Crystal & Space group & Functional & Highest lattice vibrational frequency [cm^-1] \\
\hline
CoAlF5 & C2/c & ML-r2SCAN+U & 767 \\
SrPt2S4 & P21/m & ML-r2SCAN+rVV10 & 455 \\
Sr$_3$AlGeBi$_2$P & P3m1 & ML-r²SCAN & 396 \\
Ti$_2$CTe & P4/mmm & ML-r²SCAN & 643 \\
Ba2(NbO3)(OH)3 & P-62m & ML-r²SCAN & 3768 \\
Ni$_2$C & Pnnm & ML-r²SCAN & 726 \\
Ca$_3$BaMnO$_6$ & R$\bar{3}$c & ML-r2SCAN+U & 629 \\
Ag2CuF4 & Cmce & ML-r²SCAN & 518 \\
ZnP$_4$ & P2$_1$/c & ML-r²SCAN & 484 \\
Na2WO4 & Fddd & ML-r²SCAN & 952 \\
Sr$_2$MgAs$_2$ & Cmc2$_1$ & ML-r2SCAN+rVV10 & 303 \\
Zr2FeNi & Amm2 & ML-r²SCAN & 252 \\